Estimated by a model fitted to DFT

1. 4H-SiC, S diffusing interstitially, q=-2: ML-predicted r²SCAN migration barrier 1.57 eV
2. GaN, $\mathrm{Be_{i}}$–$\mathrm{S_{N}}$ center: ML-predicted HSE06 binding energy (positive if they attract) (S_N(+1) + Be_i(+2) → S_N–Be_i(+3)) -1.13 eV